A fitted model's guesses for possibly hypothetical materials

Li4NiRuO6 (C2) | ML-r2SCAN+U (remark: without LO-TO splitting) | highest phonon wavenumber at q = 0 (without LO–TO splitting): 663 cm^-1
Pb2MgUO6 (P21/c) | ML-r2SCAN (remark: without LO-TO splitting) | highest phonon wavenumber at q = 0 (without LO–TO splitting): 706 cm^-1
CaAlCdHO4 (R-3m) | ML-r2SCAN (remark: without LO-TO splitting) | highest phonon wavenumber at q = 0 (without LO–TO splitting): 2527 cm^-1
Co2(OH)3F (C2/m) | ML-r2SCAN+U (remark: without LO-TO splitting) | highest phonon wavenumber at q = 0 (without LO–TO splitting): 3753 cm^-1